Surrogate-model predictions

| compound | method | remark | work of separation W_sep [J m⁻²] |
|---|---|---|---|
| YMg (110) (Pm-3m) deposited on TbHg (111) (Pm-3m) | ML-estimated r2SCAN+rVV10 | - | 2.07 |
| HoTl (100) (Pm-3m) deposited on Al (110) (Fm-3m) | ML-estimated r2SCAN+rVV10 | - | 2.45 |
| Cmcm TaB(001) on P63/mmc PtSb(10-10) | ML-estimated r2SCAN+rVV10 | - | 2.62 |
| Ni3Se2 (10-11) (R32) deposited on PbSe (100) (Fm-3m) | ML-estimated r2SCAN+rVV10 | this method failed a lab check: work of separation | 0.82 |
| TiAl3 (001) (I4/mmm) deposited on Bi3Se4 (0001) (R-3m) | ML-estimated r2SCAN+rVV10 | - | 2.02 |
| LuMg (110) (Pm-3m) deposited on AlInN2 (100) (Pmc21) [wurtzite (11-20)] | ML-estimated r2SCAN+rVV10 | this method failed a lab check: work of separation | 2.82 |
| P63/mmc Ti2InN(0001) on Pm-3m PrB6(111) | ML-estimated r2SCAN+rVV10 | - | 4.12 |
| GaN (0001)A (P63mc) deposited on Be2C (111) (Fm-3m) | ML-estimated r2SCAN+rVV10 | - | 2.88 |
| Mo (100) (Im-3m) deposited on RbCl (110) (Fm-3m) | ML-estimated r2SCAN+rVV10 | this method failed a lab check: work of separation | 0.55 |
| Zr3Te (110) (I-4) deposited on ZrNi3 (10-10) (P63/mmc) | ML-estimated r2SCAN+rVV10 | - | 4.35 |
| Ta(110) on MoB(112) (α-MoB structure) | ML-estimated r2SCAN+rVV10 | this method has passed no lab check, and failed one on pairs that react | 5.08 |
| Fm-3m PtSn2(111) on Fd-3m HfW2(100) | ML-estimated r2SCAN+rVV10 | - | 3.17 |